Predictions of a model fitted to DFT for possibly hypothetical materials (not first-principles results):

We ran ML-r²SCAN on Mg5Ag4P in P4/mmm and found that its width of hyperbolic range is 0.00 eV. We ran ML-r²SCAN on InGa9Pd3 in C2/m and found that its width of hyperbolic range is 0.00 eV. When BaLaZn2 in P4/mmm is calculated with ML-r²SCAN, the width of hyperbolic range is 0.00 eV. We ran ML-r²SCAN on Hf4RuP3 in I4/mmm and found that its width of hyperbolic range is 0.00 eV. We ran ML-r²SCAN on hafnium tantalum telluride (HfTa3Te4) in Pmm2 and found that its width of hyperbolic range is 0.01 eV. We ran ML-r²SCAN on Sc2ZrNiSb2Ga3 in Amm2 and found that its width of hyperbolic range is 0.00 eV. When CaAl4FeNiPd in R-3m is calculated with ML-r²SCAN, the width of hyperbolic range is 0.00 eV. We ran ML-r²SCAN on Mn4AlGaN4 in I-4 and found that its width of hyperbolic range is 0.00 eV. When vanadium scandium indium carbide (VSc2InC) in P4/mmm is calculated with ML-r²SCAN, the width of hyperbolic range is 0.00 eV. We ran ML-r²SCAN on ZrNbMo in Imma and found that its width of hyperbolic range is 0.00 eV. We ran ML-r²SCAN on Sc5Mg3 intermetallic in P63/mcm and found that its width of hyperbolic range is 0.00 eV. We ran ML-r²SCAN+rVV10 on InSbO in Cmcm and found that its width of hyperbolic range is 1.42 eV. When Rh2NbSn intermetallic in I4/mmm is calculated with ML-r²SCAN, the width of hyperbolic range is 0.00 eV. We ran ML-r²SCAN on Ba3Mg7In2 intermetallic in R-3m and found that its width of hyperbolic range is 0.00 eV. We ran ML-r²SCAN+rVV10 on vanadium gold beryllium antimonide (VAu5BeSb3) in P4/mmm and found that its width of hyperbolic range is 0.00 eV. We ran ML-r²SCAN on LaCr4Al8 intermetallic in I4/mmm and found that its width of hyperbolic range is 0.00 eV. We ran ML-r²SCAN on rhodium nickel boride (Rh2NiB2) in P4/mbm and found that its width of hyperbolic range is 0.00 eV. When Ti6Te3ON2 in C2/m is calculated with ML-r²SCAN, the width of hyperbolic range is 0.00 eV. When hafnium titanium silicide (HfTiSi) in Pnma is calculated with ML-r²SCAN, the width of hyperbolic range is 0.00 eV. When GeRu3 in P63/mmc is calculated with ML-r²SCAN, the width of hyperbolic range is 0.00 eV. We ran ML-r²SCAN on RhFeLu2 intermetallic in Pmmm and found that its width of hyperbolic range is 0.00 eV. When Sr4AlTlZnIn in Immm is calculated with ML-r²SCAN, the width of hyperbolic range is 0.00 eV. When ErPd2Bi2 intermetallic in P21/m is calculated with ML-r²SCAN+rVV10, the width of hyperbolic range is 0.00 eV. We ran ML-r²SCAN on SrLaAg2SO6 in Cmcm and found that its width of hyperbolic range is 1.23 eV. We ran ML-r²SCAN on BaEuTa6Sn12 intermetallic in C2/m and found that its width of hyperbolic range is 0.00 eV. When Hg2UCl5 in I4/mmm is calculated with ML-r²SCAN+rVV10, the width of hyperbolic range is 1.41 eV. When Sc4MgPd2Zn intermetallic in R-3m is calculated with ML-r²SCAN, the width of hyperbolic range is 0.00 eV. When calcium lanthanum indium oxide (CaLa2InO) in P4/mmm is calculated with ML-r²SCAN+rVV10, the width of hyperbolic range is 0.00 eV. When Sc2MgZn3Ge4 in P4mm is calculated with ML-r²SCAN, the width of hyperbolic range is 0.00 eV. When La2MgRh4Ga3 intermetallic in P-4m2 is calculated with ML-r²SCAN, the width of hyperbolic range is 0.00 eV. When Ti4NSb2P in P-3m1 is calculated with ML-r²SCAN, the width of hyperbolic range is 0.00 eV. When bismuth indium telluride (Bi2InTe3) in P-3m1 is calculated with ML-r²SCAN+rVV10, the width of hyperbolic range is 0.00 eV.